Surrogate-model predictions

- NaCl-type PaAs (100) deposited on tetragonal ZnSnP2 (110): ML-predicted r²SCAN+rVV10 (remark: this method failed a lab check: work of separation) interface separation energy 1.38 J/m^2
- V(110) on Ta2Si(101) (CuAl2 structure): ML-predicted r²SCAN+rVV10 (remark: this method has passed no lab check, and failed one on pairs that react) work of interfacial separation per unit area 4.92 J/m^2
- α-V3S (101) deposited on hexagonal Na3Sb (10-10): ML-predicted r²SCAN+rVV10 (remark: this method failed a lab check: work of separation) interface separation energy 1.13 J/m^2
- 3C-Ag (111) deposited on tetragonal Rb2HgO2 (101): ML-predicted r²SCAN+rVV10 (remark: this method failed a lab check: work of separation) interface separation energy 0.47 J/m^2
- face-centered cubic Au (110) deposited on hexagonal Be (10-11): ML-predicted r²SCAN+rVV10 interface separation energy 2.96 J/m^2
- rhombohedral PdCoO2 (01-12) deposited on tetragonal Cu2HgGeS4 (110): ML-predicted r²SCAN+rVV10 (remark: this method failed a lab check: work of separation) interface separation energy 0.86 J/m^2
- bcc Cr (110) deposited on cubic SnTe (100): ML-predicted r²SCAN+rVV10 (remark: this method failed a lab check: work of separation) interface separation energy 2.34 J/m^2
- cubic TiW (110) [bcc (110)] deposited on cubic BeSe (110): ML-predicted r²SCAN+rVV10 (remark: this method failed a lab check: work of separation) interface separation energy 2.02 J/m^2
- I-4 ZnGa2Se4(100) on P4/nmm Bi2OS2(001): ML-predicted r²SCAN+rVV10 interface separation energy 0.22 J/m^2
- B2 SmRh (100) deposited on B1 ErAs (100): ML-predicted r²SCAN+rVV10 interface separation energy 2.42 J/m^2
- tetragonal VNi3 (001) deposited on face-centered cubic Pt (111): ML-predicted r²SCAN+rVV10 interface separation energy 5.82 J/m^2
- tetragonal BAsO4 (100) deposited on orthorhombic Ag2SiO3 (010): ML-predicted r²SCAN+rVV10 interface separation energy 0.73 J/m^2
- I41md NbP(001) on Pnma Ni3B(001): ML-predicted r²SCAN+rVV10 interface separation energy 4.64 J/m^2
- Fm-3m Au(111) on Fd-3m Bi2Ru2O7(110): ML-predicted r²SCAN+rVV10 interface separation energy 1.33 J/m^2
- Fm-3m CaF2(111) on R-3m Sb2Te3(0001): ML-predicted r²SCAN+rVV10 interface separation energy 0.23 J/m^2
- hexagonal TaB2 (10-12) deposited on orthorhombic RuSb2 (010): ML-predicted r²SCAN+rVV10 (remark: this method failed a lab check: work of separation) interface separation energy 2.34 J/m^2
- body-centered cubic Na (100) deposited on rhombohedral GeTe (11-20): ML-predicted r²SCAN+rVV10 (remark: this method failed a lab check: work of separation) interface separation energy 0.91 J/m^2
- tetragonal InGaSb2 (112) [zincblende (110)] deposited on NaCl-type KI (110): ML-predicted r²SCAN+rVV10 interface separation energy 0.2 J/m^2
- MAX-phase Zr2InN (0001) deposited on body-centered cubic Mo (111): ML-predicted r²SCAN+rVV10 interface separation energy 3.91 J/m^2
- B1 CdO (100) deposited on chalcopyrite AgAlTe2 (101): ML-predicted r²SCAN+rVV10 interface separation energy 1.11 J/m^2
- Sn-ended Zr2SnC (0001) with a La (001) overlayer: ML-predicted r²SCAN+rVV10 (remark: this method has passed no lab check, and failed one on pairs that react) work of interfacial separation per unit area 2.7 J/m^2
- rhombohedral AlF3 (10-14) deposited on cubic InAs (110): ML-predicted r²SCAN+rVV10 interface separation energy 0.54 J/m^2
- I-42d AgAlSe2(101) on P42/mnm TiO2(110): ML-predicted r²SCAN+rVV10 interface separation energy 0.98 J/m^2
- Fm-3m Ag(111) on Fm-3m Co(110): ML-predicted r²SCAN+rVV10 interface separation energy 2.74 J/m^2